formula  symmetry  system  functional  remark  result
amorphous Si69Al22Sr9 oxynitride with 50% N  -  -  ML-r2SCAN+rVV10  a learned potential made the glass  Young's modulus 149 GPa
Sc₃YO₆  P2₁/m  oxygen-site sulfur (S(O))  an ML model of the study of a defect (r2SCAN, against HSE06's band edges)  further charges may be stable  defect's formation energy in mid-gap, under the growth that favours it 2.03 eV
CrScSr₃Se₆  R3̄c  neutral missing chromium atom (V(Cr)), chromium chemical potential at its upper limit  ML-r2SCAN+U  -  formation energy 4.41 eV
Ba2ScCr6Ni2Ge8  P-3m1  -  ML-r2SCAN meta-GGA  -  bulk modulus 72 GPa
Y₃Au₂ on top of Ga₂AsSb(110)  -  -  ML-r2SCAN meta-GGA  -  interface energy -1.13 J/m²
amorphous 58SrO–21HfO₂–21SiO₂ (mol%)  -  -  ML-r2SCAN+rVV10  a learned potential made the glass  formation energy -3.35 eV/atom
interface of Sr₀.₅Ca₀.₅SnO₃ with LaGaO₃ on a (001) Sr₀.₅Pb₀.₅TiO₃ substrate  -  -  an ML model of a dielectric-dependent hybrid with spin–orbit coupling  this method failed a lab check  electron barrier from the first layer into the second 1.48 eV
Sn₂V(001) surface  Fddd  -  ML-r2SCAN meta-GGA  -  work function 4.24 eV
SnLi₅As₃  C2/c  -  ML-HSE06 hybrid DFT  -  predicted band gap 0.81 eV
RuAl(110) deposited on ZnF₂(100)  -  -  ML-r2SCAN+rVV10  this method failed a lab check  work of separation 0.96 J/m²
Y₄Co₃Fe(110) surface  P4/mmm  -  ML-r2SCAN meta-GGA  -  adsorption energy of N by r2SCAN -2.32 eV
C11H9ClN2O2  P-1  -  ML-r2SCAN+rVV10  -  mean electron effective mass 6.8 electron masses
TiSi₂(001) (Cmcm) on InP(111)B, coincidence cell 2  -  -  ML-r2SCAN+rVV10  this method failed a lab check  work of separation 1.62 J/m²
Y₂BaSi₂O₇F₂  P1̄  yttrium-site zirconium (Zr(Y))  ML-DD-RSH-CAM  further charges may be stable  transition level above valence band (+1/0) 6.50 eV
titanium pyrophosphate (TiP₂O₇)  C2/c  titanium-site vanadium  ML-r2SCAN with HSE06 band edges  further charges may be stable  transition level above valence band (0/-1) 3.33 eV
UPbBa₂O₆  C2/c  -  ML-r2SCAN meta-GGA  -  shear modulus 33.9 GPa
LiAsN₂  I4̄2d  -  ML-DD-RSH-CAM  -  predicted band gap 5.37 eV
Mg₄S(001) surface  Pmmm  -  ML-r2SCAN meta-GGA  -  surface energy 0.55 J/m²
interface of GaN with In₀.₁₂₅Al₀.₆₂₅Ga₀.₂₅N on a (0001) AlN substrate  -  -  ML-HSE06 with spin–orbit coupling  this method failed a lab check  hole barrier from the first layer into the second 0.29 eV
AgMg(110) deposited on N-terminated tungsten carbide-structured TaN(0001)  -  -  ML-r2SCAN+rVV10  this method failed a lab check  work of separation 3.12 J/m²
ML GaS contacted by NbN(100)  -  -  ML-r2SCAN+rVV10 with HSE06 band edges  this method failed a lab check  electron barrier 0.33 eV
Sn₈PtY₄(110) surface  Pmm2  -  ML-r2SCAN meta-GGA  -  work function 4.05 eV
TiPtSn(110)/CaSe(100)  -  -  ML-r2SCAN+rVV10 with HSE06 band edges  -  valence offset (film less substrate) 1.63 eV
terbium indate (TbInO₃)  P6₃/mmc  -  ML-HSE06 hybrid DFT  4f levels left out  predicted band gap 3.58 eV
GaLu₂F₉  P3̄m1  -  ML-r2SCAN meta-GGA  -  mean electron effective mass 0.60 electron masses
CaMnO₃(010)/Sr₂SnS₄(010)  -  -  ML-r2SCAN+rVV10 with HSE06 band edges  -  valence offset (film less substrate) -1.02 eV
crystalline SbYC₂ deposited on amorphous HfO₂  -  -  ML-r2SCAN meta-GGA  a learned potential made the glass; this method failed a lab check  effective work function 3.70 eV
Mg16GaAl12  Cm  -  ML-r2SCAN meta-GGA  -  formation energy 0.00 eV per atom
Ag₂BaGeS₄  I222  -  ML-r2SCAN+rVV10  -  predicted band gap 0.92 eV
InNbO₄(110) on rhombohedral CuAlO₂(112̄0)  -  -  ML-r2SCAN+rVV10  this method failed a lab check  work of separation 1.53 J/m²
a-Hf₀.₅Al₀.₂₈Si₀.₂₂O₀.₇₄₄N₀.₇₄₄  -  -  ML-r2SCAN with HSE06's shift  a learned potential made the glass; this method failed a lab check  predicted Tauc gap 3.76 eV
InSrNaF₆  P3̄1c  -  ML-r2SCAN meta-GGA  without LO-TO splitting  highest zone-center phonon frequency 497 cm⁻¹